crystal, space group, case, method, remark, result
Cr1 Hg2 Mg14 O40 Te7, C2/m, -, ML-r2SCAN+SOC, -, VB spin splitting 0.0 meV
Dy1 Na1 O8 Pd6, Pm-3, -, ML-r2SCAN, -, "ε″ (interband, 1.25 eV) 10"
Pb2GeTe3, P3m1, -, ML-r2SCAN+rVV10, -, 44 component of the elastic stiffness tensor in Voigt notation 25 GPa
F30 O6 Te7, P-1, -, ML-r2SCAN+rVV10, -, amorphous limit of the lattice thermal conductivity 0.58 W/(m·K)
Al1 Cs1 Pd6 S10 Zr5, P-6, -, ML-r2SCAN, -, bandwidth of hyperbolic dispersion 0.01 eV
Sb2Se3, C2/m, N on Sb's site, ML-HSE06, further charges may be stable, (0/−1) thermodynamic transition level below the conduction band edge 0.3 eV
Cl2 Pd1 Se2, C2/m, -, ML-HSE06, -, predicted smallest same-k valence-to-conduction gap with SOC 0.8 eV
orthorhombic FeSe2(101)/tetragonal BaTiO3(210) stack, -, -, ML-r2SCAN+rVV10 with HSE06 band edges, -, conduction band offset ΔEc (positive if lower in BaTiO3) 0.2 eV